A fitted model's guesses for known or invented materials (not first-principles results)

## amorphous SiBNH (atomic ratio Si:B:N:H = 4:28:23:45, ρ = 2.581 g/cm³)
ML-r²SCAN results
remark: a learned potential made the glass
ε(0): 7.7

## amorphous Al76Si24 oxynitride with 75% N
ML-r²SCAN results
remark: a learned potential made the glass
ε(0): 9.8

## amorphous Si97Zn3 oxide
ML-r²SCAN results
remark: a learned potential made the glass
ε(0): 3.89

## amorphous H0.45Ti0.22N0.18B0.15 (ρ = 2.011 g/cm³)
ML-r²SCAN results
remark: a learned potential made the glass
ε(0): 12.8

## amorphous In89Ga6Hf5 oxide
ML-r²SCAN results
remark: a learned potential made the glass
ε(0): 16.3

## amorphous Si0.59Sb0.23As0.18
ML-r²SCAN results
remark: a learned potential made the glass
ε(0): 17.3

## amorphous ZrSiHfOxNy (Zr:Si:Hf = 53:29:18, O:N = 54:46)
ML-r²SCAN results
remark: a learned potential made the glass
ε(0): 21.0

## amorphous Si0.6Ti0.32Ba0.08O1.92
ML-r²SCAN results
remark: a learned potential made the glass
ε(0): 8.1

## amorphous Si-C (27 at.% C, balance Si, ρ = 2.380 g/cm³)
ML-r²SCAN results
remark: a learned potential made the glass
ε(0): 17.1

## amorphous silicon calcium yttrium oxynitride (Si0.67Ca0.22Y0.11O0.899N0.551)
ML-r²SCAN results
remark: a learned potential made the glass
ε(0): 9.7

## amorphous Zn0.31Sn0.31Zr0.24In0.14O1.62
ML-r²SCAN results
remark: a learned potential made the glass
ε(0): 16.9

## amorphous silicon lanthanum oxynitride (Si0.83La0.17O1.059N0.57)
ML-r²SCAN results
remark: a learned potential made the glass
ε(0): 9.0